Al2Y2Ge (C2/m, No. 12) by ML-DFT-r2SCAN → C_abs/V of a small sphere in water (400–700 nm) 14.4 μm²/μm³
Co3MnO8 (C2/m, No. 12) by ML-DFT-r2SCAN → vibrational free energy at 200 K 78.0 meV per atom
Ba4NS (P2/m, No. 10) by ML-r2SCAN+rVV10 → visible light transmission (VLT) through a 10 nm film 69.9 %
Mg14AuAl (Amm2) by ML-DFT-r2SCAN → 650 nm reflectance 88.8 %
CdCaRb2As2 (P-4m2, No. 115) by ML-r2SCAN+rVV10 → electron effective mass me* along the c direction 0.199 m_e
Au8Co24Al12Y5Br16 (I4/mmm, No. 139) by ML-DFT-r2SCAN → 550 nm reflectance 41.6 %
interface between Fe(110) and SrHfO3(001) by ML-r2SCAN+rVV10 (remark: this method failed a lab check) → work of adhesion (capped at twice the metal surface energy) 1.81 J m-2
TaYMg2N4 (P2/m, No. 10) by ML-r2SCAN shifted to the HSE06 gap → n∞ 2.70
MnBaS3 (Pnma, No. 62) by ML-DFT-r2SCAN → universal anisotropic index 1.60
Ac2GeO5 (C2/c, No. 15) by ML-DFT-r2SCAN → mean energy of the longitudinal polar phonons 49.1 meV
ScAl3(100) [Pm-3m]/Si2N2O(010) [Cmc21] interface by ML-r2SCAN+rVV10 → shortest interfacial contact distance 1.99 angstrom
Mn6WAs (P4/mmm, No. 123) by ML-DFT-r2SCAN → plasmonic figure of merit −ε′/ε″ at 633 nm 0.02
Zr4La5O16 (P1, No. 1) by ML-r2SCAN+U and PBEsol+U → largest thickness-shear coupling k² 6.7 %
Pd4PtSi10 (R-3m) by ML-DFT-r2SCAN → unscreened Drude plasma energy 5.47 eV
MgCo4Ga8 (I4/mmm) by ML-DFT-r2SCAN → imaginary part of the interband dielectric function at 1 eV 36.3
Hf3RhAu2Ga3 (P-62m) by ML-DFT-r2SCAN → total DOS at the Fermi energy calculated with SOC 0.321 per eV per atom